Ca2YRuO6(010) (space group #7), from the bulk band edges; ML-DFT-HSE06; ionization energy: 6.7 eV
ordered Mg0.6Cd0.4O (space group #129); ML-DFT-r2SCAN; estimated E_g: 0.9 eV
film of Zr3In on In2AsP (001); ML-r2SCAN with HSE06 band edges (remark: this method failed a lab check); n-type Schottky barrier height: -0.1 eV
LaCdPSe (space group #156); ML-r2SCAN+rVV10; electron band mass: 0.7 m₀